Learned estimates of DFT results for known or invented materials.

ML-r2SCAN+rVV10 run on Sc5 Se6 Sr1 (C2/m) finished: plasma frequency = 3.9 eV
ML-DFT-r2SCAN run on Ni1 Pa1 (Cmcm) finished: plasma frequency = 4.7 eV
ML-DFT-r2SCAN run on Au1 Ba2 Ge3 Pd4 (P-4m2) finished: intraband plasma energy at the r2SCAN level = 4.2 eV
ML-DFT-r2SCAN run on Mn10Al3Sb3 (P-62m) finished: plasma frequency = 2.8 eV
ML-DFT-r2SCAN run on Al21 Fe3 Rh2 Ru4 (I222) finished: plasma frequency = 1.8 eV
ML-DFT-r2SCAN run on Ag1 Ga1 Mg1 Zn1 (C2/m) finished: plasma frequency = 6.9 eV
ML-DFT-r2SCAN run on Ni3 Pd1 Rh1 Ti3 (I4/mmm) finished: plasma frequency = 3.3 eV
ML-DFT-r2SCAN run on TiAl2CuNi4Pd4 (Cmcm) finished: plasma frequency = 3.5 eV
ML-DFT-r2SCAN run on Ca2La3Pd2 (P3m1) finished: plasma frequency = 1.9 eV
ML-DFT-r2SCAN run on Al2 Mg2 Si1 (Immm) finished: plasma frequency = 7.2 eV
ML-DFT-r2SCAN run on Ge3 H4 Sr2 Y1 (Cm) finished: plasma frequency = 2.6 eV
ML-DFT-r2SCAN run on Al33 Fe10 Pt3 Sc3 (P6_3/mmc) finished: plasma frequency = 1.7 eV
ML-DFT-r2SCAN run on Fe5 Nb4 O15 (P-3m1) finished: plasma frequency = 0.6 eV
ML-DFT-r2SCAN run on Au3 Ca4 Ga1 (Pmm2) finished: plasma frequency = 3.8 eV
ML-DFT-r2SCAN run on Co8 Ni23 Os1 (P4/mmm) finished: plasma frequency = 4.8 eV
ML-DFT-r2SCAN run on Cu6 Ge1 Zn1 (Pmm2) finished: plasma frequency = 7.2 eV